Estimates from a network trained on simulations for known or invented materials.

Cu$_3$Au(111) in contact with zircon-type HfSiO$_4$(101) by ML-r2SCAN+rVV10 (remark: this method failed a lab check) → work of separation 1.07 J m⁻²
Ru(0001) in contact with caesium chloride-type RuSi(110) by ML-r2SCAN+rVV10 (remark: this method failed a lab check) → work of separation 4.73 J m⁻²
Fe(110) in contact with FeB-type HfSi(111) by ML-r2SCAN+rVV10 (remark: this method failed a lab check) → work of separation 3.83 J m⁻²
Pd(111) in contact with B-terminated aluminium diboride-type ZrB$_2$(0001) by ML-r2SCAN+rVV10 (remark: this method failed a lab check) → work of separation 4.74 J m⁻²
Ca(111) in contact with S-terminated 211 MAX-type Ti$_2$SC(0001) by ML-r2SCAN+rVV10 (remark: this method failed a lab check) → work of separation 2.53 J m⁻²
CuZn(110) in contact with B-terminated aluminium diboride-type AlB$_2$(10−14) by ML-r2SCAN+rVV10 (remark: this method failed a lab check) → work of separation 2.47 J m⁻²
Pd(001) in contact with aluminium diboride-type ScB$_2$(10−11) by ML-r2SCAN+rVV10 (remark: this method failed a lab check) → work of separation 4.30 J m⁻²
Sn(100) in contact with fluorite-type CaF$_2$(110) by ML-r2SCAN+rVV10 (remark: this method failed a lab check) → work of separation 0.33 J m⁻²
Ga(010) in contact with γ-LiAlO2-type LiAlO$_2$(100) by ML-r2SCAN+rVV10 (remark: this method failed a lab check) → work of separation 0.32 J m⁻²
Nb(110) on Ga2O3(010) (β-gallia structure) by ML-r2SCAN+rVV10 (remark: this method failed a lab check) → work of separation 3.28 J m⁻²
Pb(111) in contact with ilmenite-type ZnTiO$_3$(0001) by ML-r2SCAN+rVV10 (remark: this method failed a lab check) → work of separation 0.66 J m⁻²
Pt$_3$Sn(111) in contact with MnP-type NiSi(210) by ML-r2SCAN+rVV10 (remark: this method failed a lab check) → work of separation 3.21 J m⁻²
RuAl(110) in contact with Al$_2$O$_3$(100) (β-gallia type) by ML-r2SCAN+rVV10 (remark: this method failed a lab check) → work of separation 0.65 J m⁻²
Cu$_3$Au(111) in contact with Fe2P-type Pd$_2$Si(11−21) by ML-r2SCAN+rVV10 (remark: this method failed a lab check) → work of separation 2.84 J m⁻²
AgMg(110) in contact with Re-terminated rhenium diboride-type ReB$_2$(0001) by ML-r2SCAN+rVV10 (remark: this method failed a lab check) → work of separation 2.95 J m⁻²
Ir(001) on Ni2Si(100) (Co2Si structure) by ML-r2SCAN+rVV10 (remark: this method failed a lab check) → work of separation 4.70 J m⁻²
Zn(0001) in contact with FeB-type TiB(101) by ML-r2SCAN+rVV10 (remark: this method failed a lab check) → work of separation 2.57 J m⁻²
TiAl(101) in contact with SiO$_2$(111) (α-cristobalite type) by ML-r2SCAN+rVV10 (remark: this method failed a lab check) → work of separation 1.14 J m⁻²
AgMg(110) in contact with rock salt-type TaC(001) by ML-r2SCAN+rVV10 (remark: this method failed a lab check) → work of separation 1.65 J m⁻²
Na(110) on Mo2N(001) (anti-anatase structure) by ML-r2SCAN+rVV10 (remark: this method failed a lab check) → work of separation 1.20 J m⁻²
Pt$_3$Sn(111) in contact with MnP-type NiSi(111) by ML-r2SCAN+rVV10 (remark: this method failed a lab check) → work of separation 3.17 J m⁻²
TiAl(101) in contact with scheelite-type LiYF$_4$(112) by ML-r2SCAN+rVV10 (remark: this method failed a lab check) → work of separation 0.69 J m⁻²
Fe(110) on WC-ended W2C(110) (ζ-Fe2N structure) by ML-r2SCAN+rVV10 (remark: this method failed a lab check) → work of separation 4.54 J m⁻²
Ti(0001) in contact with ζ-Fe2N-type V$_2$C(111) by ML-r2SCAN+rVV10 (remark: this method failed a lab check) → work of separation 4.67 J m⁻²